Learned estimates of DFT results (not calculations).

[ML-HSE06 with spin-orbit coupling where it matters, averaged at 300 K, over all directions] lithium magnesium tin telluride (Li₆Mg₂SnTe₆) (Cc, monoclinic): HSE06 mean hole effective mass mh* = 0.95 m_0
[ML-RPBE] Pt2Bi3Sb (P21), (101) surface: ΔE_H (RPBE) = 0.10 eV
[ML-r²SCAN] YSn₃/ZnSe(110) Schottky junction: interfacial energy σ = -0.30 J/m2
[ML-r²SCAN] ScNi₂/InAs(110) Schottky junction: interfacial energy σ = 0.20 J/m2